A fitted model's guesses for materials that may not exist

With ML-r2SCAN with HSE06 band edges, we obtain for a Ca monovacancy (VCa) in Ca1 Ho2 O4 (Cmcm, no. 63) (remark: further charges may be stable; 4f levels left out) a transition level above valence band (+1/0) of 0.87 eV.
With ML-r2SCAN+rVV10 with HSE06 band edges, we obtain for the Pb(110)/monolayer GaS junction (remark: this method failed a lab check) an electron barrier of 0.42 eV.
Calculations on amorphous La48As44Ti8 oxynitride with 7% N with ML-r²SCAN (remark: a learned potential made the glass) yield a formation energy of -2.81 eV/atom.
Calculations on Se migration by the interstitial mechanism in MgCdSe2 (Pmc21) (path: the easiest) with ML-r2SCAN+rVV10 on a learned potential's paths yield a migration barrier of 0.39 eV.
Calculations on a Cl atom occupying an O lattice site (ClO) in C₁₉H₂₀O (Cmc2₁, no. 36) with ML-DD-RSH-CAM (remark: further charges may be stable) yield a transition level above valence band (+1/0) of 1.62 eV.
Calculations on Na2 O13 Si5 Sr2 (P-1, no. 2) (at 300 kelvin) with ML-r²SCAN yield an isotopically pure lattice thermal conductivity of 1.53 W/(m K).
With ML-r²SCAN, we obtain for the (001) surface of ReMnB4 (Pmma) a surface energy of 2.78 J/m2.
Calculations on a (001) slab of B1 O5 Rb2 U1 (Cmcm, no. 63) (from the bulk band edges) with ML-HSE06 yield an ionization energy of 4.00 eV.